# Approximate values from a learned model for known or invented materials

hexagonal V$_{2}$AlC(0001)/cubic CaSe(100), coincidence cell 2 | ML-r2SCAN+rVV10 | interface dipole potential step ΔV 2.6 eV
monoclinic TiS$_{3}$(001)/tetragonal LiOH(001) | ML-r2SCAN+rVV10 | interface dipole potential step ΔV 0.3 eV
hexagonal MoS$_{2}$(0001)/cubic K$_{3}$AuO(110) | ML-r2SCAN+rVV10 | interface dipole potential step ΔV 2.9 eV
trigonal HfS$_{2}$(0001)/cubic Ge(110), coincidence cell 3 | ML-r2SCAN+rVV10 | interface dipole potential step ΔV 0.6 eV
hexagonal Zr$_{2}$InN(0001)/orthorhombic AlGaN$_{2}$(100) [wurtzite (11-20)] | ML-r2SCAN+rVV10 | interface dipole potential step ΔV 0.6 eV
cubic Rb$_{2}$SnCl$_{6}$(110)/orthorhombic Sr$_{2}$In$_{2}$O$_{5}$(100) | ML-r2SCAN+rVV10 | interface dipole potential step ΔV -0.2 eV
rhombohedral Sr$_{3}$V$_{2}$O$_{8}$(01$\bar{1}$2)/cubic Th$_{3}$P$_{4}$(100) | ML-r2SCAN+rVV10 | interface dipole potential step ΔV -0.7 eV
cubic Ag(111)/rhombohedral RbTbSe$_{2}$(0001) | ML-r2SCAN+rVV10 | interface dipole potential step ΔV 2.6 eV
orthorhombic PtSi(011)/monoclinic As$_{2}$Se$_{3}$(010) | ML-r2SCAN+rVV10 | interface dipole potential step ΔV 0.3 eV
orthorhombic MgGeN$_{2}$(010)/cubic BAs(110) | ML-r2SCAN+rVV10 | interface dipole potential step ΔV -1.2 eV
rhombohedral CuGaO$_{2}$(01$\bar{1}$2)/monoclinic HfS$_{3}$(001) | ML-r2SCAN+rVV10 | interface dipole potential step ΔV 0.2 eV
F-43m InSb(111)A on Amm2 BaTiO3(100) | ML-r2SCAN+rVV10 | interface dipole potential step ΔV 0.1 eV